Neural-network predictions for materials that may not exist:

* CoFe24V2Zr9 in Cmc21: ML-r2SCAN meta-GGA (remark: probably metallic, and in good metals electrons carry most of the heat) lower limit of lattice thermal conductivity 1.14 W/(m·K)